Machine-learning estimates, not calculations

At the ML-estimated r²SCAN+rVV10 level, NbP(001) (I41md)/TiAlN2(110) (P4/mmm) [rock salt (100)] shows an interfacial work of separation of 2.55 J m-2.